Machine-learning estimates for possibly hypothetical materials:

When the TaC (100) (Fm-3m)/HfO<sub>2</sub> (010) (Pbca) interface is calculated with ML-r2SCAN+rVV10 with HSE06 band edges (remark: this method failed a lab check), the electron injection barrier is 1.54 eV. When the ZrN (100) (Fm-3m)/BaCu<sub>2</sub>O<sub>2</sub> (112) (I4<sub>1</sub>/amd) interface is calculated with ML-r2SCAN+rVV10 with HSE06 band edges (remark: this method failed a lab check), the electron injection barrier is 0.28 eV. When the Mo (100) (Im-3m)/YCuO<sub>2</sub> (11-20) (P6<sub>3</sub>/mmc) interface is calculated with ML-r2SCAN+rVV10 with HSE06 band edges (remark: this method failed a lab check), the electron injection barrier is 1.58 eV. When the Cr<sub>2</sub>AlC (0001) (P6<sub>3</sub>/mmc)/SrCO<sub>3</sub> (100) (Pnma) interface is calculated with ML-r2SCAN+rVV10 with HSE06 band edges (remark: this method failed a lab check), the electron injection barrier is 2.16 eV.